Estimated by a model fitted to DFT

According to ML-HSE06, interstitial N (N_i) diffusion in gallium phosphide (GaP) (triply negative) has a migration barrier of 1.61 eV. According to ML-predicted r2SCAN, vacancy-mediated Sb diffusion on the Mg sublattice in magnesium oxide (MgO) (singly positive) has a migration barrier of 3.27 eV.